Estimated by a model fitted to DFT

Calculations on the cadmium-carbon pair (Cd_Hf–C_Hf) in monoclinic HfO2 with ML-predicted HSE yield a binding energy (positive if they attract) (between neutral defects) of 1.32 eV.